Machine-learning estimates, not calculations

When Ga(010) on NbB(010) (CrB structure) is calculated with surrogate r²SCAN+rVV10 (remark: this method has passed no lab check, and failed one on pairs that react), the reversible work per unit area to separate the interface into two free surfaces is 3.35 J m-2.
When a film of monoclinic Ga2O3(100) on tetragonal ZnSnP2(101) is calculated with surrogate r²SCAN+rVV10, the work per unit area to separate the interface into two free surfaces is 0.57 J m-2.
When a film of orthorhombic Y4C5(010) on hexagonal Pd2Si(10-10) is calculated with surrogate r²SCAN+rVV10, the work per unit area to separate the interface into two free surfaces is 3.31 J m-2.
When a film of trigonal TiTe2(0001) on tetragonal TiAl3(101) is calculated with surrogate r²SCAN+rVV10, the work per unit area to separate the interface into two free surfaces is 1.19 J m-2.